{"compound": "Ba2ScWO6", "space_group": "Fm-3m", "method": "ML-r2SCAN", "room-temperature resistivity [μΩ·cm]": 29.1}
{"compound": "RbAg3Y2", "space_group": "P6/mmm", "method": "ML-PBEsol", "room-temperature resistivity [μΩ·cm]": 43.5}